Output of a DFT surrogate (not first-principles results):

Crystal & Functional & Remark & Work of separation [J/m²] \\
\hline
copper(111)/zirconium monosilicide (210) stack & ML-r2SCAN+rVV10 & this method failed a lab check & 2.94 \\
antimony(0001)/beryllium oxide (11$\bar{2}$0) stack & ML-r2SCAN+rVV10 & this method failed a lab check & 0.24 \\
AgMg(110)/tungsten carbide-structured tantalum nitride (10$\bar{1}$0) stack & ML-r2SCAN+rVV10 & this method failed a lab check & 1.64 \\
osmium(0001)/nickel germanide (011) stack & ML-r2SCAN+rVV10 & this method failed a lab check & 3.24 \\